Surrogate-model predictions for materials that may not exist (not simulated directly)

ML-r2SCAN+rVV10 predicts that InSe(0001) [P6_3/mmc] on a cubic SiGe(110) substrate (remark: this method failed a lab check) has a work of separation of 0.3 J/m².

ML-r2SCAN+rVV10 gives P-3m1 La2O3(01-11) on P63/mmc CuAlO2(10-10) (remark: this method failed a lab check) a work of separation of 1.0 J/m².

ML-r2SCAN+rVV10 predicts that bcc Na(100) on a tetragonal CdZnTe2(100) [zincblende (110)] substrate (remark: this method failed a lab check) has a work of separation of 0.8 J/m².

ML-r2SCAN+rVV10 predicts that cubic LaMg2(100) on a trigonal Te(10-10) substrate (remark: this method failed a lab check) has a work of separation of 2.5 J/m².

ML-r2SCAN+rVV10 predicts that tetragonal AgIn5Se8(001) on a cubic Lu2O3(110) substrate (remark: this method failed a lab check) has a work of separation of 0.6 J/m².

ML-r2SCAN+rVV10 predicts that α-SrTa2O6(100) on a fcc Al(100) substrate (remark: this method failed a lab check) has a work of separation of 1.1 J/m².

ML-r2SCAN+rVV10 gives orthorhombic perovskite NaMgF3(001) on a cubic DyH2(111) substrate (remark: this method failed a lab check) a work of separation of 1.1 J/m².

ML-r2SCAN+rVV10 gives bcc Nb(110) on an orthorhombic GeS(100) substrate, fit 2 (remark: this method failed a lab check) a work of separation of 2.7 J/m².